Surrogate-model predictions

Q: What does estimated r2SCAN+rVV10 give for ScGe$_2$ (021) deposited on ZrSi$_2$ (021)?
A: The work of separation is 2.92 J/m².

Q: What does estimated r2SCAN+rVV10 give for Pm-3m CuAu3(110) on F-43m AlAs(110) (remark: this method failed a lab check: work of separation)?
A: The work of separation is 1.81 J/m².

Q: What does estimated r2SCAN+rVV10 give for Mo (110) deposited on HfGe$_2$ (010)?
A: The work of separation is 4.03 J/m².

Task: estimate the estimated r2SCAN+rVV10 result for TiW (100) [bcc (100)] deposited on TiO$_2$ (100) (P4$_2$/mnm) (remark: this method failed a lab check: work of separation).
Answer: work of separation 2.49 J/m²

Q: What does estimated r2SCAN+rVV10 give for NbAs (103) deposited on FeNi (100)?
A: The work of separation is 2.86 J/m².

Q: What does estimated r2SCAN+rVV10 give for P63/mmc Ru(10-10) on Pnnm CrB4(100)?
A: The work of separation is 5.52 J/m².

Q: What does estimated r2SCAN+rVV10 give for a film of Nb (110) on rutile-type GeO$_2$ (110) (remark: this method failed a lab check: a work of adhesion's change between two substrates)?
A: The work of separation is 2.41 J/m².

Q: What does estimated r2SCAN+rVV10 give for P63/mmc Ru(10-10) on Pnma PdSi(011)?
A: The work of separation is 3.87 J/m².

Task: estimate the estimated r2SCAN+rVV10 result for Re (10$\bar{1}$1) deposited on TaB$_2$ (10$\bar{1}$1).
Answer: work of separation 4.43 J/m²

Task: estimate the estimated r2SCAN+rVV10 result for CaGa$_2$As$_2$ (10$\bar{1}$4) deposited on BaO$_2$ (001).
Answer: work of separation 0.76 J/m²

Task: estimate the estimated r2SCAN+rVV10 result for P-3m1 Ti2O(0001) on R-3c Cr2O3(0001) (remark: this method failed a lab check: work of separation).
Answer: work of separation 4.09 J/m²

Task: estimate the estimated r2SCAN+rVV10 result for Im-3m W(100) on P6/mmm La10Si8O3(10-10).
Answer: work of separation 3.85 J/m²

Q: What does estimated r2SCAN+rVV10 give for LaNi$_2$ (111) deposited on TlSbTe$_2$ (0001) (remark: this method failed a lab check: work of separation)?
A: The work of separation is 1.72 J/m².

Task: estimate the estimated r2SCAN+rVV10 result for Im-3m Fe(110) on I-42d MgSiAs2(101) (remark: this method failed a lab check: work of separation).
Answer: work of separation 2.4 J/m²

Q: What does estimated r2SCAN+rVV10 give for Fm-3m LaMg3(100) on Pmc21 AlGaN2(100) [wurtzite (11-20)] (remark: this method failed a lab check: work of separation)?
A: The work of separation is 2.62 J/m².

Q: What does estimated r2SCAN+rVV10 give for NbRuSb (110) deposited on Ca$_2$Ge (011)?
A: The work of separation is 1.75 J/m².

Q: What does estimated r2SCAN+rVV10 give for InTe (110) deposited on CoGe$_2$ (110)?
A: The work of separation is 1.51 J/m².

Task: estimate the estimated r2SCAN+rVV10 result for Zr$_5$Si$_3$ (10$\bar{1}$0) deposited on TiIr$_3$ (110).
Answer: work of separation 5.76 J/m²

Q: What does estimated r2SCAN+rVV10 give for LiTl (110) deposited on tetragonal GeO$_2$ (110) (remark: this method failed a lab check: work of separation)?
A: The work of separation is 1.59 J/m².

Q: What does estimated r2SCAN+rVV10 give for Hf$_2$Ge (101) deposited on Tc (0001)?
A: The work of separation is 3.98 J/m².

Task: estimate the estimated r2SCAN+rVV10 result for PtS (110) deposited on CuBSe$_2$ (101).
Answer: work of separation 1.46 J/m²

Task: estimate the estimated r2SCAN+rVV10 result for AlB2-type YSi$_2$ (10$\bar{1}$1) deposited on Pb (111).
Answer: work of separation 1.01 J/m²

Q: What does estimated r2SCAN+rVV10 give for Ta$_5$N$_6$ (10$\bar{1}$0) deposited on Cu$_2$ZnSnS$_4$ (100) (remark: this method failed a lab check: work of separation)?
A: The work of separation is 2.33 J/m².

Q: What does estimated r2SCAN+rVV10 give for Te$_2$O$_5$ (10$\bar{1}$) deposited on PdF$_4$ (100)?
A: The work of separation is 0.88 J/m².